Crystal & Method & Grain boundary segregation free energy [eV] \\
\hline
W(H) alloy at 800 K & ML-r2SCAN meta-GGA & -1.38 \\
Ta(Cd) alloy at 600 K & ML-r2SCAN meta-GGA & -0.42 \\
Cu(O) alloy at 850 K & ML-r2SCAN meta-GGA & -0.79 \\
Au in Cu at 900 K & ML-r2SCAN meta-GGA & -0.32 \\
Rh(Pd) alloy at 800 K & ML-r2SCAN meta-GGA & -0.24 \\
Mo(Na) alloy at 850 K & ML-r2SCAN meta-GGA & -1.12 \\
Ni(K) alloy at 800 K & ML-r2SCAN meta-GGA & -1.98 \\
Ti(O) alloy at 400 K & ML-r2SCAN meta-GGA & -0.13 \\
Pt(Y) alloy at 850 K & ML-r2SCAN meta-GGA & -0.67 \\
Co in Pt at 450 K & ML-r2SCAN meta-GGA & 0.04 \\
Rh(As) alloy at 900 K & ML-r2SCAN meta-GGA & -0.83 \\
Ag(Se) alloy at 450 K & ML-r2SCAN meta-GGA & -0.35 \\